Values estimated by a neural network for known or invented materials (not calculations).

MoFe<sub>2</sub>P<sub>12</sub> [Pbcn, #60], Ge<sub>P</sub> by ML-HSE06 hybrid DFT (remark: further charges may be stable) => acceptor ionization energy (-/0) 0.1 eV
Al<sub>5</sub>As<sub>3</sub>S<sub>3</sub> [Pmm2, #25], Mn<sub>Al</sub> by ML-r²SCAN with HSE06 band edges (remark: further charges may be stable) => acceptor ionization energy (-/0) 0.8 eV
SrLaSbTe [R3m, #160], Li<sub>Sr</sub> by ML-r²SCAN+rVV10 with HSE06 band edges (remark: further charges may be stable) => acceptor ionization energy (-/0) 0.0 eV
Ga3AlP4 [I-42m], C on P's site by ML-HSE06 hybrid DFT (remark: further charges may be stable) => acceptor ionization energy (-/0) 0.0 eV
Sn<sub>2</sub>SiO<sub>6</sub> [P6<sub>3</sub>22, #182], V<sub>Sn</sub> by ML-r²SCAN with HSE06 band edges (remark: further charges may be stable) => acceptor ionization energy (-/0) 1.9 eV
Ga<sub>4</sub>SiSb<sub>2</sub>Te [I-42m, #121], Mg<sub>Ga</sub> by ML-HSE06 hybrid DFT (remark: further charges may be stable) => acceptor ionization energy (-/0) 0.0 eV
AlGe<sub>8</sub>Sb [Imm2, #44], V<sub>Sb</sub> by ML-HSE06 hybrid DFT (remark: further charges may be stable) => acceptor ionization energy (-/0) 0.1 eV
NaGaSe2 [I-42d], Ga on Se's site by ML-r²SCAN with HSE06 band edges (remark: further charges may be stable) => acceptor ionization energy (-/0) 2.0 eV